Estimates from a network trained on simulations for materials that may not exist (not first-principles results)

ML-r²SCAN run on N5 O5 Sc7 Y1 (No. 63) finished: E_f = -2.82 eV per atom
ML-r²SCAN run on Ba1 Cd4 Tc2 (No. 139) finished: E_f = 0.06 eV per atom
ML-r²SCAN+rVV10 run on Fr5AuH4 (Immm) finished: E_f = -0.21 eV per atom
ML-r²SCAN run on Be4 Rh1 (No. 63) finished: E_f = -0.39 eV per atom
ML-r²SCAN run on Ca2Pd3Ag (R-3m) finished: E_f = -0.62 eV per atom
ML-r²SCAN run on Ag4 Ho9 Pt12 Zn8 (No. 127) finished: E_f = -0.94 eV per atom
ML-r²SCAN+rVV10 run on Se18H14O (P21) finished: E_f = -0.14 eV per atom
ML-r²SCAN+rVV10 run on Ba1 Hf3 Se4 (No. 194) finished: E_f = -1.47 eV per atom